HgBe$_3$O$_4$ (Pm)
functional: ML-r2SCAN
shear modulus of elasticity: 74 GPa

Ba$_3$MnO$_5$ (I4/mcm)
functional: ML-r2SCAN+U
shear modulus of elasticity: 36.9 GPa

Nb$_{12}$OAl$_5$C$_6$ (P$\bar{6}$2m)
functional: ML-r2SCAN
shear modulus of elasticity: 118 GPa

CrP2 (Pnnm)
functional: ML-r2SCAN
shear modulus of elasticity: 115 GPa

Ga$_7$Rh$_2$Au$_2$ (Imm2)
functional: ML-r2SCAN
shear modulus of elasticity: 38.5 GPa

MnZr6I12 (R-3)
functional: ML-r2SCAN+rVV10
shear modulus of elasticity: 14.6 GPa

Rb$_2$CuNpS$_6$ (Cm)
functional: ML-r2SCAN+U
shear modulus of elasticity: 10.8 GPa

BaAg$_4$Al (P$\bar{6}$m2)
functional: ML-r2SCAN
shear modulus of elasticity: 21.1 GPa